Machine-learned estimates follow: all values approximate what the named method would give, and none is a calculation or measurement. Some random noise has been added.

Checked the ML-predicted r2SCAN interface segregation energy (referenced to the dopant inside the semiconductor, negative if the best interface site attracts it) for the Zn_i defect at the interface of Si(001) with an overlayer of WB (remark: an idealized interface) and got about -1.78 eV.
The ML-predicted r2SCAN data give the interface segregation energy for Be substituting for Si at the junction of LaPd3 and Si(001) (remark: an idealized interface) as -2.3 eV.
The table lists the ML-predicted r2SCAN best-site segregation energy (interface minus semiconductor interior) for a substitutional Mg atom at an interface site in the Yb/SiGe(001) stack (remark: an idealized interface) as about -3.0 eV.
Next is one In atom in place of a host Si atom at the junction of amorphous Ta0.7Ga0.3O2.2 and Si(001) (remark: an idealized interface; a learned potential made the glass), where ML-predicted r2SCAN puts the segregation energy (final minus initial energy as the dopant leaves the semiconductor interior for the best interface site) at about 0.19 eV.
ML-predicted r2SCAN interface segregation energy for interstitial C at the interface of Yb on Si(110) (remark: an idealized interface): -2.15 eV.
ML-predicted r2SCAN puts the interface segregation energy for the ErAs/Si(001) heterointerface hosting one Mn atom in an interstitial position (remark: an idealized interface) at -1.4 eV.
The value we adopt for the ML-predicted r2SCAN interfacial segregation energy (energy at the preferred interface site, taking the semiconductor interior as zero) of Zn on a host lattice site at the interface of TaRh3 (relaxed from COD 1537859) on Si(001) (remark: an idealized interface) is -2.0 eV.
For the minimum segregation energy (interface minus semiconductor interior, at the most favourable site) for Sb on a host lattice site at the buried interface of Rh-covered Si(111) (remark: an idealized interface), the ML-predicted r2SCAN value is -0.5 eV.
Within ML-predicted r2SCAN, the interfacial segregation energy (energy at the preferred interface site, taking the semiconductor interior as zero) for a single Pd interstitial at the plane of contact between amorphous CaO and Si(001) (remark: an idealized interface; a learned potential made the glass) comes to -0.3 eV.
The ML-predicted r2SCAN number for the segregation energy per dopant atom of one H atom in an interstitial position at the boundary between Si(001) and a film of amorphous Al2Hf2O7 (remark: an idealized interface; a learned potential made the glass) is about -0.8 eV.
Our ML-predicted r2SCAN estimate of the segregation energy per atom (most stable interface position minus a position inside the semiconductor) for an interface between Ir and Si(110) containing a single S interstitial (remark: an idealized interface) is about -0.32 eV.
We consider the Pt interstitial placed at the PdGa (relaxed from COD 8103055)-on-Si(110) interface (remark: an idealized interface), for which the ML-predicted r2SCAN segregation energy is about -2.08 eV.
For reference, the ML-predicted r2SCAN segregation energy for substitutional S located at the SiGe(001)/WSi2 boundary (remark: an idealized interface) is -2.83 eV.
